Machine-learning estimates, not calculations

When the first-neighbour pair formed by Cu at a site normally held by Ge and Al at a site normally held by Ge in alpha-quartz GeO2 is calculated with ML-HSE06 (remark: shallow levels aren't counted), the transition level above valence band (0/-1) is 1.68 eV.
We ran ML-estimated HSE06 on the P_Al-Si_Al complex in rhombohedral LaAlO3 (R-3c) and found that its binding energy (positive if they attract) (P_Al(-1) + Si_Al(+1) + e⁻ → P_Al–Si_Al(-1)) is 0.25 eV.
When In occupying one Ga site in the first coordination shell of one C atom in place of a host As atom in ZB GaAs is calculated with estimated HSE06, the binding energy (positive if they attract) (Fermi level at mid-gap) is 0.07 eV.
We ran estimated HSE06 on a Be_i interstitial beside substitutional tin on the germanium sublattice in Ge-I (remark: shallow levels aren't counted) and found that its transition level for +2/0 relative to the VBM is 0.33 eV.
We ran ML-HSE06 on the +3 state of diffusing P interstitials in ZnTe (zinc-blende) and found that its migration barrier is 1.19 eV.
We ran surrogate HSE06 on a single Al atom replacing Si with Br at a site normally held by O as its nearest neighbour in alpha-quartz SiO2 and found that its binding energy (positive if they attract) (Al_Si(-1) + Br_O(-1) → Al_Si–Br_O(-2)) is -0.52 eV.
We ran ML-predicted HSE06 on a single C atom replacing N next to one As atom in place of a host Si atom in sinoite (Si2N2O) and found that its binding energy associated with As_Si(+1) + C_N(0) → As_Si–C_N(+1) is 0.48 eV.
When the Ba interstitial, q = +2 in zinc-blende InP is calculated with surrogate r2SCAN, the migration energy is 1.4 eV.
When the Al_Zr-Na_i pair in monoclinic ZrO2 is calculated with ML-HSE06, the defect-pair binding energy for Al_Zr(-1) + Na_i(+1) → Al_Zr–Na_i(0) is 0.98 eV.
When one Al atom in place of a host N atom and Ca at a site normally held by Al side by side in wurtzite AlN (P63mc) is calculated with estimated HSE06, the binding energy at E_F = the conduction band's bottom is -0.85 eV.
When Se occupying one C site adjacent to P on the C sublattice in 4H-SiC is calculated with surrogate HSE06 (remark: shallow levels aren't counted), the +2/+1 ionization level above the VBM is 2.17 eV.
We ran estimated HSE06 on the I_O substitutional defect adjacent to Zr substituting for Al in α-Al2O3 (remark: shallow levels aren't counted) and found that its E(+1/0) − E_VBM is 6.35 eV.